Estimated by a model fitted to DFT

Formula & Method & Remark & Work of separation [J/m²] \\
\hline
film of Zr (0001) on B-terminated HfB2 (0001) (aluminium diboride type) & ML-estimated r2SCAN+rVV10 & this method has passed no lab check, and failed one on pairs that react & 7.8 \\
cubic TaC (100)/cubic Ba2MgWO6 (110) interface & ML-estimated r2SCAN+rVV10 & this method failed a lab check: work of separation & 1 \\
B1 ThSe (100)/body-centered cubic Ag3PO4 (100) interface & ML-estimated r2SCAN+rVV10 & this method failed a lab check: work of separation & 2.5 \\
Fm-3m LaS(100) on P63/mmc Zr(0001) & ML-estimated r2SCAN+rVV10 & - & 1.8 \\
monoclinic NbSb2 (20-1)/orthorhombic ThSe2 (101) interface & ML-estimated r2SCAN+rVV10 & this method failed a lab check: work of separation & 0.5 \\
P63mc CdS(0001)A on P-62m CaAgAs(10-10) & ML-estimated r2SCAN+rVV10 & - & 1.3 \\
fcc Cu (110)/monoclinic TiS3 (001) interface & ML-estimated r2SCAN+rVV10 & this method failed a lab check: work of separation & 1.5 \\
Fm-3m ErAs(100) on Fm-3m ThO2(110) & ML-estimated r2SCAN+rVV10 & this method failed a lab check: work of separation & 1 \\
orthorhombic CuSe2 (001)/tetragonal Sr4As2O (001) interface & ML-estimated r2SCAN+rVV10 & this method failed a lab check: work of separation & 1.3 \\
tetragonal NbPd3 (001)/L12 TmIn3 (100) interface & ML-estimated r2SCAN+rVV10 & - & 3.4 \\
Pm-3m LaSn3(100) on P4/nmm SnO(001) & ML-estimated r2SCAN+rVV10 & this method failed a lab check: work of separation & 0.7 \\
cubic LaSb (100)/tetragonal Ba3In2O6 (001) interface & ML-estimated r2SCAN+rVV10 & this method failed a lab check: work of separation & 0.9 \\